Ag5Sn7 (I4mm)
functional: ML-r²SCAN
plasmonic quality −ε1/ε2 at 633 nm: 1.22

tantalum nickel palladium oxide (TaNi₆PdO₁₄) (R3̄)
functional: ML-r²SCAN
size of the spin polarisation at Fermi level: 99.9 %

cesium copper titanium selenide (Cs₂Cu₂TiSe₄) (P4₂/mcm)
functional: ML-r²SCAN + spin-orbit coupling
r2SCAN gap with the coupling: 1.55 eV

nickel palladium platinum carbide (Ni₂PdPtC₂) (P4mm)
functional: ML-r²SCAN
states at Fermi level: 0.224 per eV per atom

francium silver hafnium sulfide (FrAgHfS₃) (Cmcm)
functional: ML-r²SCAN+rVV10 shifted to the HSE06 gap
Abbe number: 9.4

Sr₂ThAg₂ intermetallic (P4/mbm)
functional: ML-r²SCAN
interband ε2 (0.5 eV): 61

YAlGa2Si6Ni8Au (I-4m2)
functional: ML-r²SCAN
interband ε2 (3 eV): 15.0

Rb2KReO4 (I-4)
functional: ML-r²SCAN
distance to the next valence band: 1.573 eV

Mg₄RhPd intermetallic (F4̄3m)
functional: ML-r²SCAN
permittivity at 633 nm (ε1): -7.6

Tb₃Ta₈Ni₂C₈O₁₂ (P4mm)
functional: ML-r²SCAN
interband ε2 (0.5 eV): 7.7

Cs2ZrBr4F2 (C2/m)
functional: ML-r²SCAN + spin-orbit coupling
conduction spin splitting coefficient α: 0.0000 eV Å

KSiF₅ (I4/mmm)
functional: ML-HSE06
predicted band gap with spin-orbit coupling: 9.09 eV

Li3AsO4 (Pmn21)
functional: ML-r²SCAN
hole polaron mass: 12.5 m_e

strontium iridium carbide (Sr₄Ir₃C₅) (C2/m)
functional: ML-r²SCAN
interband ε2 (1.5 eV): 7.6

CuAlP₂S₆ (R3), F_S, optimal growth conditions for forming the defect
functional: ML-r²SCAN+rVV10 with HSE06 band edges
remark: further charges may be stable
formation energy with Fermi level at valence band top (charge 0): 1.58 eV

barium hexafluoroiridate(IV) (R3̄)
functional: ML-r²SCAN
elastic constant (C11): 72 GPa